A fitted model's guesses for possibly hypothetical materials (not first-principles results).

Calculations on In0.1875Ga0.8125As0.5625P0.4375/Ge on Si0.75Ge0.25(001) with ML-HSE06+SOC (remark: this method failed a lab check) yield a conduction band offset ΔEc (positive if lower in the first layer) of 0.0 eV.

With ML-HSE06+SOC, we obtain for GaSb/Al₀.₃₇₅Ga₀.₆₂₅As₀.₆₂₅P₀.₃₇₅, pseudomorphic on InAs(001) (remark: this method failed a lab check) a conduction band offset ΔEc (positive if lower in the first layer) of -0.3 eV.

Calculations on ZnS₁₋ₓTeₓ (x = 0.8125)/InₓGa₁₋ₓP (x = 0.1875), pseudomorphic on InP₀.₇₅Sb₀.₂₅(001) with ML-HSE06+SOC (remark: this method failed a lab check) yield a conduction band offset ΔEc (positive if lower in the first layer) of -0.7 eV.

With ML-HSE06+SOC, we obtain for Si₁₋ₓGeₓ (x = 0.9375)/Si₁₋ₓGeₓ (x = 0.40625), pseudomorphic on Ge(110) (remark: this method failed a lab check) a conduction band offset ΔEc (positive if lower in the first layer) of -0.2 eV.

Calculations on GaAs₁₋ₓSbₓ (x = 0.6875)/AlₓGa₁₋ₓSb (x = 0.6875), pseudomorphic on In₀.₂₅Ga₀.₇₅As(001) with ML-HSE06+SOC (remark: this method failed a lab check) yield a conduction band offset ΔEc (positive if lower in the first layer) of 0.0 eV.

Calculations on InₓGa₁₋ₓAs (x = 0.625)/InₓAl₁₋ₓAs (x = 0.9375), pseudomorphic on In₀.₇₅Al₀.₂₅As(001) with ML-HSE06+SOC (remark: this method failed a lab check) yield a conduction band offset ΔEc (positive if lower in the first layer) of 0.0 eV.

With ML-HSE06+SOC, we obtain for ZnₓMg₁₋ₓSe (x = 0.75)/ZnSe, pseudomorphic on InP(001) (remark: this method failed a lab check) a conduction band offset ΔEc (positive if lower in the first layer) of -0.1 eV.

Calculations on In₀.₁₂₅Al₀.₅Ga₀.₃₇₅N/InₓAl₁₋ₓN (x = 0.125), pseudomorphic on GaN(0001) with ML-HSE06+SOC (remark: this method failed a lab check) yield a conduction band offset ΔEc (positive if lower in the first layer) of 0.5 eV.